Surrogate-model predictions

| Formula | Space group | System | Theory | Remark | Result |
|---|---|---|---|---|---|
| diamond | - | Te on C's site next to interstitial Cu | ML-HSE06 | - | reaction energy gain for Te_C(0) + Cu_i(-1) → Te_C–Cu_i(-1) 1.67 eV |
| 4H-SiC | P63mc | Te on Si's site next to interstitial vanadium (V, which isn't a vacancy) | estimated HSE06 | - | pairing energy (Te_Si^+1 + vanadium_i^0 → (Te_Si-vanadium_i)^+1, positive if bound) 1.34 eV |
| bixbyite Y2O3 | - | interstitial Hf atom, q = +4 | ML-HSE06 | - | rate-limiting migration barrier 2.1 eV |
| Hf0.5Zr0.5O2 in hafnia's polar orthorhombic form, with Hf and Zr in alternate (001) planes | - | one Sc atom in place of a host Zr atom and Ta at a site normally held by Hf side by side | estimated HSE06 | shallow levels aren't counted | location of ε(-4/-5) above the valence band edge 5.56 eV |
| wurtzite BeO | - | Na_Be-Zn_Be complex | ML-predicted HSE06 | shallow levels aren't counted | E(0/-1) − E_VBM 2.21 eV |
| wurtzite GaN | P63mc | Hf atom occupying a Ga site paired with Te substituting for N | ML-estimated HSE06 | - | E_B (neutral) -0.57 eV |
| silicon | - | O on the Si sublattice directly beside the Cl interstitial | ML-predicted HSE06 | shallow levels aren't counted | 0/-1 level relative to the VBM 0.95 eV |
| bixbyite In2O3 | Ia-3 | C atom occupying an In site paired with an extra, interstitial O atom | surrogate HSE06 | - | stabilization energy of the pair in C_In(+1) + O_i(+1) → C_In–O_i(+2) 1.04 eV |
| beta-Ga2O3 | C2/m | Hf-on-Ga substitution and substitutional Mo on the Ga site side by side | ML-HSE06 | shallow levels aren't counted | transition level above valence band (+2/+1) 2.75 eV |
| m-HfO2 | - | Mg replacing a Hf atom paired with interstitial Ni | ML-HSE06 | shallow levels aren't counted | distance of the +1/0 level below the conduction band 3.9 eV |
| α-Al2O3 | - | substitutional In on the Al site in the first coordination shell of Zr substituting for Al | ML-predicted HSE06 | - | pair binding energy for a Fermi level at the conduction band's bottom 0.83 eV |
| cassiterite (SnO2) | - | Cd on Sn's site next to Ga on Sn's site | surrogate HSE06 | shallow levels aren't counted | transition level above valence band (-2/-3) 1.96 eV |
| quartz-type GeO2 | - | Mg on Ge's site next to interstitial Ni | ML-predicted HSE06 | shallow levels aren't counted | transition level above valence band (0/-1) 3.86 eV |
| ordered Si0.5Ge0.5 | F-43m, #216 | interstitial vanadium diffusion, ordered zinc-blende, +2 charge state | surrogate r²SCAN | - | migration barrier 1.45 eV |
| orthorhombic Si2N2O | - | complex of F substituting for O and an extra, interstitial Li atom | estimated HSE06 | - | association energy for F_O(-1) + Li_i(-1) → F_O–Li_i(-2) -0.13 eV |
| rhombohedral LaAlO3 | R-3c | complex of a lutetium atom occupying a lanthanum site and magnesium replacing an aluminum atom | ML-predicted HSE06 | - | binding energy (positive if they attract) (Lu_La(0) + Mg_Al(0) → Lu_La–Mg_Al(0)) 0.2 eV |
| bixbyite Sc2O3 | - | nearest-neighbour configuration of interstitial Fe and C at a site normally held by O | surrogate HSE06 | shallow levels aren't counted | +1/0 charge-state transition energy above the VBM 2.89 eV |
| TiO2 | - | Be(Ti) diffusing via V(Ti) in charge state -6, anatase | ML-estimated HSE06 | - | migration barrier 1.96 eV |
| InGaZnO4 | P2/m | La on Zn's site next to interstitial F, an ordered alloy | surrogate HSE06 | shallow levels aren't counted | ε(+1/0) measured down from the conduction band edge 2.45 eV |
| Si3N4 | P63/m | interstitial Cd atom, q = +2, β-phase | ML-r2SCAN | - | rate-limiting migration barrier 0.09 eV |
| zinc-blende ZnS | - | Si on the S sublattice directly beside the S monovacancy | surrogate HSE06 | - | binding energy, neutral complex from neutral partners 1.43 eV |
| zinc-blende GaAs | F-43m | Re on Ga's site next to interstitial vanadium (V, which isn't a vacancy) | ML-estimated HSE06 hybrid DFT | - | binding energy (positive if they attract) (Re_Ga(0) + vanadium_i(+1) → Re_Ga–vanadium_i(+1)) 0.7 eV |
| zinc-blende InP | - | Ga on P's site next to Se on P's site | surrogate HSE06 | - | complex binding energy, Ga_P(0) + Se_P(+1) → Ga_P–Se_P(+1) 0.17 eV |
| GaP | F-43m | diffusing N interstitials with charge +2, zinc-blende | ML-HSE06 | - | migration enthalpy 1.61 eV |
| CdTe | F-43m, cubic | interstitial vanadium diffusion, zinc-blende, q = +2 | estimated r2SCAN | - | migration barrier 0.98 eV |
| hafnon (HfSiO4) | - | 1NN complex of a single Al atom replacing Hf with In at a site normally held by Si | ML-HSE06 | - | binding energy evaluated at the conduction band's bottom 0.07 eV |
| zinc-blende BAs | - | Ga on As's site next to Re on B's site | surrogate HSE06 | - | binding energy of the +1 complex 1.77 eV |
| wurtzite ZnO | - | substitutional Nb on the Zn sublattice paired with an extra, interstitial H atom | ML-predicted HSE06 | shallow levels aren't counted | thermodynamic charge transition level (+2/0) from the valence band 2.48 eV |
| zinc-blende BN | - | Cr at an interstitial site and Cr at an interstitial site on neighbouring sites | ML-estimated HSE06 | - | association energy for Cr_i(0) + Cr_i(+1) → Cr_i–Cr_i(+1) 1.98 eV |
| bulk 2H-WS2 | - | Nb_W-Na_i complex | estimated HSE06 | - | association energy for Nb_W(-1) + Na_i(+1) → Nb_W–Na_i(0) 0.46 eV |
| zircon, ZrSiO4 | - | In on the Zr sublattice adjacent to La at a site normally held by Zr | ML-estimated HSE06 | - | energy lowering upon pairing, In_Zr(0) + La_Zr(0) → In_Zr–La_Zr(0) 0.37 eV |
| hexagonal La2O3 | P-3m1 | single Na interstitial paired with Si on the La sublattice at nearest-neighbour distance | ML-HSE06 | - | pair binding energy (Si_La(+1) + Na_i(+1) → Si_La–Na_i(+2)) 0.4 eV |